Machine-learning estimates, not calculations

Formula & Method & Remark & Work of separation [J/m²] \\
\hline
VFeSb(110) with a Cs2PtCl6(110) overlayer & ML-predicted r²SCAN+rVV10 & - & 1.31 \\
orthorhombic Ru$_{5}$Si$_{3}$(010)/hexagonal SrAgP(10$\bar{1}$2) interface & ML-predicted r²SCAN+rVV10 & this method failed a lab check: work of separation & 2.42 \\
orthorhombic SrCaSn(100)/cubic MgTe$_{2}$(100) interface & ML-predicted r²SCAN+rVV10 & - & 1.97 \\
cubic TiRu(111)/rhombohedral MgPSe$_{3}$(0001) interface & ML-predicted r²SCAN+rVV10 & this method failed a lab check: work of separation & 2.43 \\
Pm-3m Ba3SnO(110) on Pm-3m KMgF3(100) & ML-predicted r²SCAN+rVV10 & this method failed a lab check: work of separation & 0.44 \\
interface between La(001) and Pd$_{2}$Si(11$\bar{2}$1) & ML-predicted r²SCAN+rVV10 & this method has passed no lab check, and failed one on pairs that react & 2.77 \\
orthorhombic Ti$_{9}$Se$_{2}$(010)/hexagonal Hf$_{3}$Al$_{3}$C$_{5}$(0001) interface & ML-predicted r²SCAN+rVV10 & - & 2.16 \\
hexagonal Cd(0001)/hexagonal La(0001) interface & ML-predicted r²SCAN+rVV10 & - & 1.73 \\
hexagonal HfB$_{2}$(0001)/cubic LaMg(100) interface & ML-predicted r²SCAN+rVV10 & - & 4.03 \\
F-43m CdS(110) on Cmc21 Bi2GeO5(100) & ML-predicted r²SCAN+rVV10 & - & 0.63 \\
P-3m1 CaI2(0001) on Cmc21 Rb2Se3(110) & ML-predicted r²SCAN+rVV10 & - & 0.15 \\
α-V$_{2}$C(010)/hexagonal Hf(10$\bar{1}$0) interface & ML-predicted r²SCAN+rVV10 & - & 4.88 \\
hexagonal NbB$_{2}$(0001)/tetragonal TiAl$_{3}$(112) interface & ML-predicted r²SCAN+rVV10 & - & 4.34 \\
interface between Os(0001) and O-terminated PtCoO$_{2}$(0001) & ML-predicted r²SCAN+rVV10 & this method has passed no lab check, and failed one on pairs that react & 3.31 \\
P4/mmm TaRu(110) on P-6m2 MoP(0001) & ML-predicted r²SCAN+rVV10 & - & 5.5 \\
hexagonal LaZn$_{5}$(10$\bar{1}$0)/tetragonal CuGaSe$_{2}$(103) interface & ML-predicted r²SCAN+rVV10 & this method failed a lab check: work of separation & 1.91 \\
interface between Ni(001) and IrO$_{2}$(101) & ML-predicted r²SCAN+rVV10 & this method has passed no lab check, and failed one on pairs that react & 3.47 \\
tetragonal TaP(001)/cubic ThN(100) interface & ML-predicted r²SCAN+rVV10 & - & 2.82 \\
cubic ScAl$_{3}$(100)/monoclinic CuAl(10$\bar{1}$) interface & ML-predicted r²SCAN+rVV10 & - & 2.41 \\
chalcopyrite MgGeAs$_{2}$(100)/cubic CaS(100) interface & ML-predicted r²SCAN+rVV10 & - & 0.74 \\
hexagonal WC(10$\bar{1}$0)/rhombohedral Bi$_{4}$Te$_{3}$(10$\bar{1}$1) interface & ML-predicted r²SCAN+rVV10 & this method failed a lab check: work of separation & 1.35 \\
cubic LaSb(100)/rhombohedral MgCN$_{2}$(01$\bar{1}$2) interface & ML-predicted r²SCAN+rVV10 & this method failed a lab check: work of separation & 0.54 \\
rock-salt InTe(100)/orthorhombic YF$_{3}$(010) interface & ML-predicted r²SCAN+rVV10 & this method failed a lab check: work of separation & 0.33 \\
cubic TiN(100)/tetragonal Zr$_{2}$Si(001) interface & ML-predicted r²SCAN+rVV10 & - & 3.09 \\